| Compound | Method | Result |
|---|---|---|
| P63mc AlN(10-10) on R-3m MgAl2Se4(0001) | ML-r2SCAN+rVV10 with HSE06 band edges | VBM of AlN relative to MgAl2Se4 -1.00 eV |
| orthorhombic SrCO3(100) with a monoclinic BaBiO3(111) overlayer, coincidence cell 3 | ML-r2SCAN+rVV10 with HSE06 band edges | VBM of BaBiO3 relative to SrCO3 2.05 eV |
| orthorhombic CuSbS2(001) with a tetragonal KrF2(101) overlayer | ML-r2SCAN+rVV10 with HSE06 band edges | VBM of KrF2 relative to CuSbS2 -2.50 eV |
| hexagonal WS2(0001) with a rhombohedral NaYS2(0001) overlayer, coincidence cell 2 | ML-r2SCAN+rVV10 with HSE06 band edges | VBM of NaYS2 relative to WS2 0.75 eV |
| bixbyite Lu2O3(110) with a tetragonal SnO(001) overlayer | ML-r2SCAN+rVV10 with HSE06 band edges | VBM of SnO relative to Lu2O3 2.28 eV |
| hexagonal MoS2(0001) with an orthorhombic BiTaO4(010) overlayer | ML-r2SCAN+rVV10 with HSE06 band edges | VBM of BiTaO4 relative to MoS2 -0.25 eV |
| rhombohedral Sb2Te3(0001) with a cubic CeO2(111) overlayer | ML-r2SCAN+rVV10 with HSE06 band edges | VBM of CeO2 relative to Sb2Te3 -2.38 eV |
| tetragonal SnO2(110) with a monoclinic PbTi3O7(001) overlayer, coincidence cell 2 | ML-r2SCAN+rVV10 with HSE06 band edges | VBM of PbTi3O7 relative to SnO2 1.35 eV |
| F-43m AlP(110) on Cmc21 Si2N2O(010) | ML-r2SCAN+rVV10 with HSE06 band edges | VBM of AlP relative to Si2N2O 1.20 eV |
| tetragonal SnO2(101) with a cubic CaTe(100) overlayer | ML-r2SCAN+rVV10 with HSE06 band edges | VBM of CaTe relative to SnO2 2.77 eV |
| hexagonal MoS2(0001) with a tetragonal Cu2HgSiTe4(110) overlayer | ML-r2SCAN+rVV10 with HSE06 band edges | VBM of Cu2HgSiTe4 relative to MoS2 0.76 eV |
| monoclinic In2Ge2O7(111) with a tetragonal ZnF2(100) overlayer | ML-r2SCAN+rVV10 with HSE06 band edges | VBM of ZnF2 relative to In2Ge2O7 -1.38 eV |
| P3121 BaZnO2(10-10) on C2/m As2Te3(100) | ML-r2SCAN+rVV10 with HSE06 band edges | VBM of BaZnO2 relative to As2Te3 -1.67 eV |
| tetragonal Th2N2Te(103) with a tetragonal BaO2(001) overlayer | ML-r2SCAN+rVV10 with HSE06 band edges | VBM of BaO2 relative to Th2N2Te -2.11 eV |
| tetragonal Pb2ZrTiO6(110) [perovskite (100)] with an orthorhombic SrSnO3(010) overlayer | ML-r2SCAN+rVV10 with HSE06 band edges | VBM of SrSnO3 relative to Pb2ZrTiO6 -1.12 eV |
| cubic Si(100) with an orthorhombic InS(010) overlayer | ML-r2SCAN+rVV10 with HSE06 band edges | VBM of InS relative to Si -0.52 eV |
| cubic CaO(100) with a cubic ZnS(110) overlayer | ML-r2SCAN+rVV10 with HSE06 band edges | VBM of ZnS relative to CaO 0.37 eV |
| tetragonal ZnCN2(100) with a rhombohedral MgAl2Se4(0001) overlayer | ML-r2SCAN+rVV10 with HSE06 band edges | VBM of MgAl2Se4 relative to ZnCN2 1.14 eV |
| orthorhombic antiperovskite Ba3GeO(010) with a tetragonal BaSrTi2O6(100) [perovskite (110)] overlayer | ML-r2SCAN+rVV10 with HSE06 band edges | VBM of BaSrTi2O6 relative to Ba3GeO -3.34 eV |
| Fm-3m KI(110) on P-3m1 SnSe2(0001) | ML-r2SCAN+rVV10 with HSE06 band edges | VBM of KI relative to SnSe2 0.17 eV |
| cubic InP(110) with a TiO2(101) (I4_1/amd) overlayer | ML-r2SCAN+rVV10 with HSE06 band edges | VBM of TiO2 relative to InP -2.69 eV |
| cubic BaS(100) with a NaCl-type NaI(110) overlayer | ML-r2SCAN+rVV10 with HSE06 band edges | VBM of NaI relative to BaS -0.40 eV |
| half-Heusler YPtSb(110) with a tetragonal CaMoO4(112) overlayer | ML-r2SCAN+rVV10 with HSE06 band edges | VBM of CaMoO4 relative to YPtSb -4.61 eV |
| rhombohedral Sb2Te2Se(0001) with an orthorhombic Sb2Se3(101) overlayer | ML-r2SCAN+rVV10 with HSE06 band edges | VBM of Sb2Se3 relative to Sb2Te2Se -0.97 eV |
| trigonal La2O2S(0001) with a hexagonal CdS(11-20) overlayer, coincidence cell 3 | ML-r2SCAN+rVV10 with HSE06 band edges | VBM of CdS relative to La2O2S 0.13 eV |
| hexagonal Ba4Ta2O9(10-10) with a spinel ZnRh2O4(100) overlayer | ML-r2SCAN+rVV10 with HSE06 band edges | VBM of ZnRh2O4 relative to Ba4Ta2O9 0.11 eV |
| orthorhombic SrN6(011) with a SiO2(100) (P4_12_12) overlayer | ML-r2SCAN+rVV10 with HSE06 band edges | VBM of SiO2 relative to SrN6 -1.73 eV |
| cubic SrTe(100) with a rhombohedral MgB9N(0001) overlayer, coincidence cell 2 | ML-r2SCAN+rVV10 with HSE06 band edges | VBM of MgB9N relative to SrTe 0.32 eV |
| C2/c YNbO4(010) on Fm-3m SnTe(100) | ML-r2SCAN+rVV10 with HSE06 band edges | VBM of YNbO4 relative to SnTe -4.32 eV |
| B3 AlSb(111)A with a pyrochlore-type La2Zr2O7(110) overlayer, coincidence cell 3 | ML-r2SCAN+rVV10 with HSE06 band edges | VBM of La2Zr2O7 relative to AlSb -3.53 eV |
| tetragonal AgAlS2(110) with a SiC(110) (F-43m) overlayer | ML-r2SCAN+rVV10 with HSE06 band edges | VBM of SiC relative to AgAlS2 0.18 eV |
| orthorhombic LaYO3(001) with a trigonal Se(10-10) overlayer, coincidence cell 2 | ML-r2SCAN+rVV10 with HSE06 band edges | VBM of Se relative to LaYO3 1.27 eV |